Surrogate-model predictions

We ran ML-predicted r²SCAN+rVV10 on the ilmenite-type MgTiO3(10−14)/CuZn(110) interface (remark: this method failed a lab check: a work of adhesion's change between two substrates) and found that its interface separation energy is 0.9 J m-2.
When R-3 ZnTiO3(10-14) on Ama2 Sr2SnS4(010) is calculated with ML-predicted r²SCAN+rVV10, the work of separation per unit area is 0.9 J m-2.
We ran ML-predicted r²SCAN+rVV10 on In(001) grown on CaBr2(110) (remark: this method failed a lab check: work of separation) and found that its work of separation per unit area is 0.2 J m-2.
When Im-3m Fe(111) on Fm-3m Cu(110) is calculated with ML-predicted r²SCAN+rVV10, the work of separation per unit area is 4 J m-2.